KZr5V8 [C2/m], (20-1) surface by ML-DFT-r2SCAN -> Ead of Cl using r²SCAN -2.9 eV